Machine-learning estimates, not calculations

Fm-3m Pt(110) on P63mc CdSe(11-20) by ML-estimated r2SCAN+rVV10 (remark: this method failed a lab check: work of separation) -> work of separation 1.92 J m⁻²